1. Li2Si3O7 (space group Pbcm, no. 57), Si_Li: ML-r2SCAN with HSE06 band edges (remark: further charges may be stable) E(0/-) - E_VBM 5.84 eV